Approximate values: calculated results with some random noise added.

The approximate HSE06 (Ansatz, unrelaxed) data give the electron SBH shift for an amorphous Ti0.33(Si,Ge)0.67 contact to Si0.5Ge0.5 with P replacing Ge at film site 3 (neighbors: 4 Ti + 2 Si, sample 3) as about -0.11 eV.
Evaluating the upper-bound migration barrier for 3D percolation for Ca(i) migration in monoclinic hafnium oxide (doubly positive) with approximate r2SCAN gives 2.6 eV.
Going by approximate HSE06, the highest transition state energy for dopant hopping for the S–vacancy pair moving on the O sublattice in corundum alumina (doubly positive) should be about 2.54 eV.
Approximate HSE06 with spin–orbit coupling | Si0.78125Ge0.15625Sn0.0625/Ge on Si0.5Ge0.5(001) | valence band discontinuity ΔE_v (positive if higher in the first layer) | about -0.6 eV
Based on approximate r2SCAN, the energy of the Ga-site substitutional defect in the first atomic layer on the GaN side, relative to the primary interface site for Al- or Ga-site Si at the Al0.25Ga0.75N-on-GaN(0001) interface (2.85×10¹⁴ cm⁻²) is estimated at about -0.04 eV.
Property: migration barrier for 3D percolation; system: the P–vacancy pair moving on the Ge sublattice in diamond-cubic germanium (singly negative) (remark: At the lowest form or the saddle a carrier is only weakly bound, and spreads over much of the supercell); approximate r2SCAN value: 1.02 eV.
